Machine-learning estimates, not calculations

Within surrogate r2SCAN+rVV10, P6/mmm NbAu2(10-10) on P6422 TaSi2(0001) is found to have a work of separation of 4.55 J/m².
an Immm Na2PtO2(010)/R-3m RbLaS2(10-14) junction was studied in surrogate r2SCAN+rVV10, where its work of separation equals 0.73 J/m².
Within surrogate r2SCAN+rVV10, an Im-3m V(110)/P4/mmm K2PtCl4(100) junction (remark: this method failed a lab check: work of separation) is found to have a work of separation of 1.34 J/m².
I41md NbP(001) on I-42d CuInS2(101) was studied in surrogate r2SCAN+rVV10 (remark: this method failed a lab check: work of separation), where its work of separation equals 2.7 J/m².